orthorhombic perovskite-type YAlO3(010)/Pt3Sn(111) interface by ML-r2SCAN+rVV10 (remark: this method failed a lab check) => contact angle 85 degrees
Sn-ended 211 MAX-type Zr2SnC(0001)/RuAl(110) interface by ML-r2SCAN+rVV10 (remark: this method failed a lab check) => contact angle 81 degrees
MnP-type IrSi(010)/Al3Sc(111) interface by ML-r2SCAN+rVV10 (remark: this method failed a lab check) => contact angle 2 degrees
Si-ended caesium chloride-type RuSi(111)/Ir(001) interface by ML-r2SCAN+rVV10 (remark: this method failed a lab check) => contact angle 74 degrees
rock salt-type KCl(110)/K(110) interface by ML-r2SCAN+rVV10 (remark: this method failed a lab check) => contact angle 51 degrees
Zn(0001) on In2O3(0001) (corundum structure) by ML-r2SCAN+rVV10 (remark: this method failed a lab check) => contact angle 15 degrees
NiAl(110) on Ta-ended TaN(10−11) (tungsten carbide structure) by ML-r2SCAN+rVV10 (remark: this method failed a lab check) => contact angle 35 degrees
VSi-ended A15-type V3Si(001)/Ga(010) interface by ML-r2SCAN+rVV10 (remark: this method failed a lab check) => contact angle 0 degrees
spinel-type ZnAl2O4(001)/Al(111) interface by ML-r2SCAN+rVV10 (remark: this method failed a lab check) => contact angle 90 degrees
AgMg(110) on SiO2(101) (α-cristobalite structure) by ML-r2SCAN+rVV10 (remark: this method failed a lab check) => contact angle 137 degrees
Ta(110) on La2SiO5(−101) (X1 oxyorthosilicate structure) by ML-r2SCAN+rVV10 (remark: this method failed a lab check) => contact angle 118 degrees
Sn-ended 211 MAX-type Zr2SnC(0001)/Ir(111) interface by ML-r2SCAN+rVV10 (remark: this method failed a lab check) => contact angle 78 degrees
Ga2O3(100) (β-gallia type)/Ag(001) interface by ML-r2SCAN+rVV10 (remark: this method failed a lab check) => contact angle 117 degrees
rutile-type MgF2(110)/Ru(0001) interface by ML-r2SCAN+rVV10 (remark: this method failed a lab check) => contact angle 143 degrees
Al-ended 211 MAX-type Ti2AlN(0001)/Ni(111) interface by ML-r2SCAN+rVV10 (remark: this method failed a lab check) => contact angle 41 degrees
rutile-type SnO2(110)/CoAl(110) interface by ML-r2SCAN+rVV10 (remark: this method failed a lab check) => contact angle 106 degrees